# Learned estimates of DFT results for known or invented materials (not calculations)

With ML-HSE06+SOC, we obtain for Si0.15625Ge0.84375/Si0.25Ge0.75 on Si0.75Ge0.25(001) (remark: this method failed a lab check) a conduction band discontinuity ΔEc (positive if higher in Si0.25Ge0.75) of 0.0 eV.

With ML-r2SCAN, we obtain for As4MgO12Sn in Pm a static dielectric constant κ of 11.

Calculations on the Eu4O6Zn (10-10) surface in R-3c with ML-RPBE yield an O adsorption energy (RPBE) of 0.8 eV.

With an ML model of the study of adsorption in HSE06 (starting from r2SCAN's structures), we obtain for the (001) surface of La4PdGe in Pmmn a HSE06 adsorption energy of OH of -2.4 eV.

With ML-r2SCAN+rVV10 with HSE06 band edges, we obtain for the Ta(110)/BeSiN2(100) interface (remark: this method failed a lab check) an n-type Schottky barrier height of 3.1 eV.

Calculations on Sr6InGa2Bi in Cmcm with ML-r2SCAN, quasi-harmonic to first order yield a mean linear thermal expansion coefficient at 300 K from r2SCAN of 18 ppm/°C.

With ML-r2SCAN+rVV10, we obtain for Fm-3m Pt(110) on Cm AlGa3N4(010) [wurtzite (11-20)] (remark: this method failed a lab check) a work of separation of 2.5 J m⁻².

Calculations on AgCa2F8 in R3 with ML-r2SCAN yield a hole mass of 16 m0.